Estimated by a model fitted to DFT

Within ML-predicted r2SCAN, Ar interstitial with charge 0 in AlN (space group P63mc) (wurtzite) is found to have a migration barrier of 1.07 eV.

Within ML-predicted HSE06, Al on La's site next to Sc on La's site in hexagonal La2O3 (remark: shallow levels aren't counted) is found to have a transition level above valence band (0/-1) of 4.98 eV.

The nearest-neighbour configuration of Ge at a site normally held by Si and one Li atom in an interstitial position in α-quartz SiO2 was studied in ML-predicted HSE06 (remark: shallow levels aren't counted), where its distance of the +1/-1 level below the conduction band equals 2.33 eV.

Within estimated HSE06, the Lu_Si-Re_C complex in 4H-SiC (remark: shallow levels aren't counted) is found to have a ε(+1/0) referenced to the valence band edge of 2.14 eV.

Ag substituting for Ge paired with Zn replacing a Ge atom in germanium was studied in ML-estimated HSE06 (remark: shallow levels aren't counted), where its energy of the 0/-1 transition above the valence band top equals 0.09 eV.

Within surrogate HSE06, interstitially diffusing Au carrying total charge +3 in ZrO2 (tetragonal) is found to have a long-range migration barrier of 2.25 eV.

A single Cu interstitial paired with the C_Mg substitutional defect at nearest-neighbour distance in rock-salt MgO was studied in ML-predicted HSE06, where its binding energy with the Fermi level at the conduction band's bottom equals 3.78 eV.

Migration of interstitial Zr in ZnSe (space group F-43m) (zinc-blende, charge +1) was studied in estimated HSE06, where its kinetic barrier to long-range diffusion equals 1.56 eV.